Rough figures, taken from calculations and perturbed at random.

System: As migration by the interstitial mechanism in GaP (F-43m, zinc-blende, charge +1); functional: approximate HSE06; 3D migration barrier: 1.1 eV.
With the approximate r2SCAN functional, the energy of segregation to the interface from within GaN for the Be-for-Al or Be-for-Ga substitution at the heterointerface of Al$_{0.25}$Ga$_{0.75}$N on (0001)-oriented GaN (sheet concentration of 2.85×10¹⁴ atoms/cm²) works out to -0.02 eV.
For a system consisting of the InAs/GaSb(001) heterojunction with an interfacial Cd_Ga defect (sheet concentration of 1.33×10¹⁴ atoms/cm²), the approximate r2SCAN site energy when replacing gallium in the interior of GaSb, with the main interface site taken as zero is about 0.0 eV.
The short answer is that the approximate r2SCAN+rVV10 with HSE06 band edges hole injection barrier for a film of VRh$_3$ (110) on AlSb (110) (remark: this method failed a lab check: a barrier's change between two metals on one substrate) is about 0.93 eV.
Approximate r2SCAN lowest energy found relative to the nearest-neighbour configuration for defects 4.64 Å apart in charge state +4 for an oxygen divacancy in bixbyite indium oxide (Ia$\bar{3}$): about -0.01 eV.
System: S hopping between interstitial positions in zinc blende aluminum arsenide (F$\bar{4}$3m, net charge 0); functional: approximate r2SCAN; 3D migration barrier: 0.64 eV.
The approximate HSE06 value of the binding energy E$_b$ (> 0 is attractive) for (C$_{O}$–Li$_{i}$)$^{-1}$ from C$_{O}^{-2}$ + Li$_{i}^{+1}$ for a complex of a Li interstitial and a C substitutional on O in monoclinic gallium oxide is 0.9 eV.
Estimated E(dopant in In$_{0.5}$Al$_{0.5}$As) − E(dopant in In$_{0.5}$Ga$_{0.5}$As) for the In$_{0.5}$Al$_{0.5}$As/In$_{0.5}$Ga$_{0.5}$As(001) heterojunction with an interfacial N_As defect (sheet concentration of 1.44×10¹⁴ atoms/cm²) (approximate r2SCAN): about -0.6 eV.
System: Se on As's site next to Zn on Ga's site in zinc-blende GaAs (F-43m); functional: approximate r2SCAN; lowest energy found relative to the nearest-neighbour configuration for defects 4.7 Å apart in charge state 0: 0.1 eV.
Checked the approximate r2SCAN Q (diffusion) for diffusion of Pt-site Si via Pt vacancies in fcc platinum (Fm$\bar{3}$m) (remark: The final single points moved r2SCAN's barrier by -0.10 eV, so it depends on the k-points, or on which electronic state a run finds) and got 0.5 eV.
Applied to the Ni host with Zn solute at T = 700 K, approximate r2SCAN gives the ΔG$_{seg}$ at grain boundaries as about -0.4 eV.
Result for Al in place of Ge or Si at the interface of Si on Si0.75Ge0.25(001) (0.83×10¹⁴ per cm²) (remark: the alloy is an ordered stand-in), approximate r2SCAN level, segregation energy relative to bulk silicon: -0.1 eV.
